Surrogate-model predictions for possibly hypothetical materials

Crystal, Symmetry, Functional, Lowest plasmon energy [eV]
trigonal Ni₁₅Zn₄Ga, No. 162, ML-DFT-r2SCAN, 12.0